Estimates, from a fitted model

Each compound, then its ML-estimated heat conductivity [W/m·K]
ScH₇C₃BrO₆ = 1.80
FeCu₀.₉₆Ag₀.₀₄Se₂ = 6.1
SrH4SO6 = 1.04
Cs₂Cr₂Sm₂S₈Hg = 0.69
CrCoSb (F4̄3m) = 7.0
Ce₃MgZrIn₂O₁₂ = 2.98
Ge₃As₄ = 5.1
Ba0.5Sr0.5F2 (Fm-3m) = 3.72